ML estimates.

Calculations on the TiIr/α-Ga2O3 (0001) interface with ML-r2SCAN yield an interfacial energy γ of -1.71 J m-2.

Calculations on the Ru/BeTe (110) interface with ML-r2SCAN yield an interfacial energy γ of 1.72 J m-2.

With ML-r2SCAN, we obtain for the NbCrN/β-Ga2O3 (-201) interface an interfacial energy γ of -1.52 J m-2.

Calculations on the MoAl5/Si (110) interface with ML-r2SCAN yield an interfacial energy γ of 1.14 J m-2.

With ML-r2SCAN, we obtain for the Hf2Si/4H-SiC (0001) interface an interfacial energy γ of 1.69 J m-2.

With ML-r2SCAN, we obtain for Rh2P on InAlAs2(001) an interfacial energy γ of 0.97 J m-2.

With ML-r2SCAN, we obtain for the Zr2Si/GaSb (001) interface an interfacial energy γ of 0.51 J m-2.

Calculations on the RhSi/6H-SiC (000-1) interface with ML-r2SCAN yield an interfacial energy γ of 1.75 J m-2.

With ML-r2SCAN, we obtain for the ZrN/ZnTe (001) interface an interfacial energy γ of 1.05 J m-2.

Calculations on Fe5Si3 on Si(110), with segregated P with ML-r2SCAN yield an interfacial energy γ of 1.45 J m-2.

Calculations on the Ti2Pd/AlGaAs2 (110) interface with ML-r2SCAN yield an interfacial energy γ of 0.42 J m-2.

Calculations on the ScNi2Ga/diamond (001) interface with ML-r2SCAN yield an interfacial energy γ of 3.46 J m-2.